# Machine-learning estimates for materials that may not exist

| Compound | Space group | System | Functional | Antisite pair formation energy (nearby sites) [eV] |
|---|---|---|---|---|
| Mg$_2$Hf$_3$O$_8$ | P4$_3$32 | Mg–Hf antisite pair, charge: 0 | ML-DFT (r2SCAN) | 1.04 |